Neural-network predictions for real and hypothetical materials (not simulated directly).

InMnO6Rh2 (P1) by ML-r2SCAN+U and HSE06 -> electronic permittivity 6.9
a-Ta13.8Y12.8Si7.9O57.7N7.9 by ML-DFT-r2SCAN (remark: a learned potential made the glass) -> static dielectric constant 16
PtIn2(111) [Fm-3m]/Cs2ZrCl6(111) [Fm-3m] Schottky contact by ML-r2SCAN+rVV10 with HSE06 band edges (remark: this method failed a lab check) -> electron barrier 0.8 eV
MgGeN2(010) [Pna2_1] covered by SrMg2As2(0001) [P-3m1] by ML-r2SCAN+rVV10 with HSE06 band edges -> valence offset (film less substrate) 1.5 eV
Bi2BrO4Tb (P4/mmm), point defect F(Bi) by ML-DD-RSH-CAM (remark: further charges may be stable; 4f levels left out) -> transition level above valence band (0/-1) 2.0 eV
BaFNSr (11-20) surface (R3m), from the bulk band edges by ML-DFT-HSE06 -> ionization potential 2.4 eV
W5Se2 (I4/mmm) by ML-r2SCAN+rVV10 -> bulk modulus 101 GPa
NSbSr2 (10-11) surface (P6_3/mmc) by ML-DFT-r2SCAN -> work function 2.8 eV
PtGe2 on SiGe(001) by ML-r2SCAN with HSE06 band edges (remark: this method failed a lab check) -> electron barrier 0.9 eV
a-HfO2 with a crystalline V3Al overlayer, with 4.5 interfacial O atoms per nm² by ML-DFT-r2SCAN (remark: a learned potential made the glass; this method failed a lab check) -> effective work function 3.9 eV
CoV2O6 (P21/c) by ML-r2SCAN+U -> electron effective mass 4 m_e
BeGa5Li4Mg4NaTe20Zn5 (P1) by ML-DFT-r2SCAN -> bulk modulus 36 GPa
amorphous La64Hf19Se17 oxide by ML-DFT-r2SCAN (remark: a learned potential made the glass) -> static dielectric constant 21
Al3Cu4Zn (Pmma) by ML-DFT-r2SCAN -> plasma frequency 6.6 eV
R-3c Al6Ge5(11-20) on I41/amd TiO2(101) by ML-r2SCAN+rVV10 with HSE06 band edges -> valence offset (film less substrate) 3.2 eV
Al3Sr on amorphous ZrO2 by ML-DFT-r2SCAN (remark: a learned potential made the glass) -> unrelaxed work of separation 2.0 J/m²